Estimated by a model fitted to DFT

Compound	Case	Theory	Result
bixbyite Sc2O3	interstitial vanadium diffusion, q = 0	ML-predicted r2SCAN	migration barrier 1.76 eV
3C-SiC	+1 state of In(i)	ML-r2SCAN	rate-limiting migration barrier 2.43 eV